Surrogate-model predictions for real and hypothetical materials (not calculations)

Q: What does ML-r²SCAN give for K2OSeH2 in P6_3/m (at 300 K)?
A: The lattice thermal conductivity κ_pure of isotopically pure material is 1.0 W m⁻¹ K⁻¹.

Task: estimate the ML-r²SCAN result for LiSr2SiO4F in P2_1/m (at 300 K).
Answer: lattice thermal conductivity κ_pure of isotopically pure material 1.5 W m⁻¹ K⁻¹

Task: estimate the ML-r²SCAN result for Ba2YSbO6 in Fm-3m (at 300 K).
Answer: lattice thermal conductivity κ_pure of isotopically pure material 5 W m⁻¹ K⁻¹

Task: estimate the ML-r2SCAN+rVV10 result for Ni2TeO3 in P1 (at 300 K).
Answer: lattice thermal conductivity κ_pure of isotopically pure material 4 W m⁻¹ K⁻¹

Q: What does ML-r2SCAN+rVV10 give for Ag2GeS3 in Cmc2_1 (at 300 K)?
A: The lattice thermal conductivity κ_pure of isotopically pure material is 0.4 W m⁻¹ K⁻¹.

Q: What does ML-r²SCAN give for CsNdHgSe3 in Cmcm?
A: The r2SCAN-BTE orientationally averaged lattice thermal conductivity at 300 K in the isotopically pure limit is 0.8 W m⁻¹ K⁻¹.

Q: What does ML-r2SCAN+rVV10 give for ZnAl2O2Se2 in P1 (at 300 K)?
A: The lattice thermal conductivity κ_pure of isotopically pure material is 10 W m⁻¹ K⁻¹.

Task: estimate the ML-r2SCAN+rVV10 result for CuInZrS3 in Pnma.
Answer: r2SCAN-BTE orientationally averaged lattice thermal conductivity at 300 K in the isotopically pure limit 1.0 W m⁻¹ K⁻¹

Task: estimate the ML-r2SCAN+rVV10 result for MgGaSbTe in R3m (at 300 K).
Answer: lattice thermal conductivity κ_pure of isotopically pure material 15 W m⁻¹ K⁻¹

Task: estimate the ML-r2SCAN+rVV10 result for NdBiSe3 in Cmcm.
Answer: r2SCAN-BTE orientationally averaged lattice thermal conductivity at 300 K in the isotopically pure limit 1.3 W m⁻¹ K⁻¹

Q: What does ML-r2SCAN+rVV10 give for Ra3TeO6 in I41/a (temperature: 300)?
A: The r2SCAN-BTE orientationally averaged lattice thermal conductivity at 300 K in the isotopically pure limit is 0.9 W m⁻¹ K⁻¹.

Q: What does ML-r²SCAN give for LaYGa2O6 in C2 (at 300 K)?
A: The lattice thermal conductivity κ_pure of isotopically pure material is 5 W m⁻¹ K⁻¹.

Q: What does ML-r²SCAN give for SrCdZnF6 in P-31c (at 300 K)?
A: The lattice thermal conductivity κ_pure of isotopically pure material is 2.4 W m⁻¹ K⁻¹.

Q: What does ML-r2SCAN+rVV10 give for Sr2SnTe2S2 in P2_1/m (at 300 K)?
A: The lattice thermal conductivity κ_pure of isotopically pure material is 0.8 W m⁻¹ K⁻¹.

Task: estimate the ML-r²SCAN result for ScN3HO5 in C2/m (temperature: 300).
Answer: r2SCAN-BTE orientationally averaged lattice thermal conductivity at 300 K in the isotopically pure limit 2.4 W m⁻¹ K⁻¹

Task: estimate the ML-r2SCAN+rVV10 result for RbIn5Te8 in P2 (temperature: 300).
Answer: r2SCAN-BTE orientationally averaged lattice thermal conductivity at 300 K in the isotopically pure limit 0.7 W m⁻¹ K⁻¹

Q: What does ML-r2SCAN+rVV10 give for CsCrZnS3 in Cmcm (at 300 K)?
A: The lattice thermal conductivity κ_pure of isotopically pure material is 4 W m⁻¹ K⁻¹.

Q: What does ML-r²SCAN give for Ca3Mg12Bi4O21 in Cmc2_1 (temperature: 300)?
A: The r2SCAN-BTE orientationally averaged lattice thermal conductivity at 300 K in the isotopically pure limit is 3 W m⁻¹ K⁻¹.

Task: estimate the ML-r²SCAN result for CsLiCl2 in P4/nmm (at 300 K).
Answer: lattice thermal conductivity κ_pure of isotopically pure material 1.0 W m⁻¹ K⁻¹

Task: estimate the ML-r²SCAN result for SrMgPH in R-3m (temperature: 300).
Answer: r2SCAN-BTE orientationally averaged lattice thermal conductivity at 300 K in the isotopically pure limit 7 W m⁻¹ K⁻¹

Q: What does ML-r2SCAN+U give for ScCdO6 in P3m1 (at 300 K)?
A: The lattice thermal conductivity κ_pure of isotopically pure material is 3.1 W m⁻¹ K⁻¹.

Task: estimate the ML-r2SCAN+rVV10 result for ZnCdSe2 in P-4m2 (at 300 K).
Answer: lattice thermal conductivity κ_pure of isotopically pure material 7 W m⁻¹ K⁻¹

Task: estimate the ML-r2SCAN+U result for FeSnO3F in Amm2 (at 300 K).
Answer: lattice thermal conductivity κ_pure of isotopically pure material 12 W m⁻¹ K⁻¹

Task: estimate the ML-r²SCAN result for Ac2HfS5 in Pmma (at 300 K).
Answer: lattice thermal conductivity κ_pure of isotopically pure material 2.1 W m⁻¹ K⁻¹